Calculated results with some random noise added

With approximate HSE06, we obtain for S on O's site next to interstitial Cu in alpha-quartz SiO2 in P3221 (remark: the host may rearrange around S_O–Cu_i(-1)) a transition level above valence band (+1/-1) of 6.09 eV.
With approximate HSE06, we obtain for the N-vacancy pair (N$_\text{B}$–V$_\text{B}$) in h-BN a transition level above valence band (0/-1) of 3.55 eV.
Calculations on the Ge-O pair (Ge$_\text{Y}$–O$_\text{i}$) in cubic Y$_2$O$_3$ in Ia$\bar{3}$ with approximate HSE06 (remark: the host may rearrange around Ge_Y–O_i(+3)) yield a transition level above valence band (+3/+2) of 0.57 eV.
Calculations on the P-vacancy pair (P$_\text{Si}$–V$_\text{O}$) in zircon-type HfSiO$_4$ with approximate HSE06 yield a transition level above valence band (+1/-1) of 6.14 eV.
With approximate HSE06, we obtain for the H-H pair (H$_\text{i}$–H$_\text{i}$) in AlN a transition level above valence band (+2/0) of 2.34 eV.
Calculations on the C-Hf pair (C$_\text{Si}$–Hf$_\text{Si}$) in β-Si$_3$N$_4$ with approximate HSE06 yield a transition level above valence band (+1/0) of 1.26 eV.
Calculations on an In atom occupying a Hf lattice site (In$_\text{Hf}$) in polar orthorhombic HfO$_2$ in Pca2$_1$ with approximate HSE06 (remark: some electrons of In_Hf(-3) may be the host's own; the host may rearrange around In_Hf(-3)) yield a transition level above valence band (-1/-3) of 5.39 eV.
With approximate HSE06, we obtain for Mg on Al's site next to Mg on Al's site in θ-Al2O3 in C2/m a transition level above valence band (0/-1) of 0.27 eV.
Calculations on the P-P pair (P$_\text{Te}$–P$_\text{Te}$) in ZnTe with approximate HSE06 yield a transition level above valence band (+1/0) of 0.51 eV.
Calculations on an oxygen divacancy (V$_\text{O}$–V$_\text{O}$) in zircon-type ZrSiO$_4$ with approximate HSE06 yield a transition level above valence band (+4/+1) of 3.74 eV.
With approximate HSE06, we obtain for Hf on La's site next to interstitial O in hexagonal La2O3 in P-3m1 a transition level above valence band (+1/-1) of 1.83 eV.
Calculations on interstitial Si (Si$_\text{i}$) in Si with approximate HSE06 yield a transition level above valence band (0/-1) of 1 eV.
Calculations on Al on Ge's site next to Al on Ge's site in diamond-cubic Ge in Fd-3m with approximate HSE06 (remark: Al_Ge–Al_Ge(0) may not be converged) yield a transition level above valence band (0/-1) of -0.19 eV.
With approximate HSE06, we obtain for vanadium (V, which isn't a vacancy) on Si's site next to a vacancy of C in 4H-SiC in P63mc a transition level above valence band (+2/+1) of -0.13 eV.
With approximate HSE06, we obtain for the Ag-vacancy pair (Ag$_\text{Zn}$–V$_\text{O}$) in ZnO a transition level above valence band (+2/+1) of 0.64 eV.
With approximate HSE06, we obtain for the Ga-La pair (Ga$_\text{Hf}$–La$_\text{Hf}$) in ordered Hf$_{0.5}$Zr$_{0.5}$O$_2$ in Pc (ordered arrangement of the alloy atoms) (remark: the host may rearrange around Ga_Hf–La_Hf(+1); a lower state of Ga_Hf–La_Hf(+1) may be missing; the host may rearrange around Ga_Hf–La_Hf(0)) a transition level above valence band (+1/0) of 0.4 eV.
Calculations on the O-Y pair (O$_\text{F}$–Y$_\text{Ca}$) in fluorite CaF$_2$ with approximate HSE06 (remark: the host may rearrange around O_F–Y_Ca(+2)) yield a transition level above valence band (+2/+1) of 1.84 eV.
Calculations on the Li-Ti pair (Li$_\text{Mg}$–Ti$_\text{Mg}$) in MgO with approximate HSE06 yield a transition level above valence band (+1/0) of 3.77 eV.
With approximate HSE06, we obtain for the C-Sn pair (C$_\text{O}$–Sn$_\text{Ga}$) in β-Ga$_2$O$_3$ a transition level above valence band (+1/-1) of 2.79 eV.
With approximate HSE06, we obtain for the Si-vacancy pair (Si$_\text{Al}$–V$_\text{La}$) in rhombohedral AlLaO$_3$ in R$\bar{3}$c (remark: at or just beyond a band edge in HSE06) a transition level above valence band (-2/-4) of 5.85 eV.
With approximate HSE06, we obtain for Ca on Ga's site next to Cd on Ga's site in wurtzite GaN in P63mc a transition level above valence band (+1/0) of 0.16 eV.
With approximate HSE06, we obtain for the S-Sn pair (S$_\text{C}$–Sn$_\text{C}$) in C in Fd$\bar{3}$m a transition level above valence band (+2/+1) of 1.83 eV.
With approximate HSE06, we obtain for the O-H pair (O$_\text{N}$–H$_\text{i}$) in Si$_2$N$_2$O in Cmc2$_1$ (remark: O_N–H_i(+2) is lower with its parts further apart) a transition level above valence band (+2/0) of 1.93 eV.
Calculations on the N-Sn pair (N$_\text{As}$–Sn$_\text{Ga}$) in GaAs with approximate HSE06 yield a transition level above valence band (+1/0) of 1.02 eV.